Calculated results with some random noise added

Compound	Case	Theory	Transition level above valence band (+2/+1) [eV]
C-type Sc2O3	Zr at a Sc site beside Si in place of one Sc atom	approximate HSE06	4.48